Estimates for ideal, clean interfaces

According to ML-estimated r²SCAN+rVV10, P63/mmc Zr3Al3C5(0001) on Pm-3m LaPb3(111) has a work of separation of 1.58 J/m².